ML-r2SCAN+U gives monoclinic Eu2PuMoO6 [C2/m] an ωp of 0.61 eV.

ML-DFT-r2SCAN gives rhombohedral Li4YZrGe3W7 [R-3] an ωp of 2.77 eV.

ML-DFT-r2SCAN predicts that Sr3Zn7Al2 [R-3m] has an ωp of 4.46 eV.

ML-DFT-r2SCAN predicts that ScCo5P2 [Immm] has an ωp of 2.61 eV.

ML-DFT-r2SCAN predicts that tetragonal HfVMo2 [P4/mmm] has an ωp of 6.82 eV.

ML-r2SCAN+rVV10 gives Sm8PdN4 [R-3m] an ωp of 2.05 eV.

ML-DFT-r2SCAN gives tetragonal La5Mg2Sn [I4/mmm] an ωp of 2.70 eV.

ML-DFT-r2SCAN predicts that triclinic YSc24Ga6Co3Rh7 [P-1] has an ωp of 1.42 eV.

ML-DFT-r2SCAN predicts that monoclinic NpTa2TiC4 [P2/m] has an ωp of 3.50 eV.

ML-DFT-r2SCAN gives tetragonal Ir5Sn6Bi [I4mm] an ωp of 1.56 eV.

ML-DFT-r2SCAN predicts that orthorhombic Mg6AgIn5 [Cmmm] has an ωp of 7.96 eV.

ML-DFT-r2SCAN predicts that TaTiC [P63/mmc] has an unscreened plasma frequency ωp from the r²SCAN functional of 3.95 eV.

ML-DFT-r2SCAN predicts that tetragonal Zr4In2N [I4_1/amd] has an ωp of 1.96 eV.

ML-DFT-r2SCAN gives CaAu2In5 [Immm] an ωp of 5.06 eV.

ML-DFT-r2SCAN predicts that orthorhombic Ta3Rh2Re [Cmmm] has an ωp of 4.67 eV.

ML-r2SCAN, from the Fermi surface gives tetragonal Ba2Ti3Nb5O12 [P4mm] a directionally averaged Drude plasma energy of 2.49 eV.

ML-DFT-r2SCAN gives orthorhombic Ti3Nb2Zn3 [Immm] an ωp of 2.97 eV.

ML-r2SCAN+rVV10 predicts that tetragonal La2AgSb4 [P-4m2] has an ωp of 4.46 eV.

ML-DFT-r2SCAN predicts that Rh4GaAs3 [R3] has an ωp of 2.46 eV.

ML-DFT-r2SCAN predicts that orthorhombic Tl2FeCoGe2 [Ibam] has an ωp of 2.36 eV.

ML-DFT-r2SCAN gives TiRhIrCu [Pmmm] an ωp of 4.41 eV.

ML-DFT-r2SCAN gives hexagonal Sr2Mg8Ga6NiPd6 [P6/mmm] an ωp of 4.46 eV.

ML-DFT-r2SCAN predicts that triclinic La2YAu [P-1] has an ωp of 2.21 eV.

ML-DFT-r2SCAN gives tetragonal K5AuGe2 [I4/mcm] an ωp of 1.35 eV.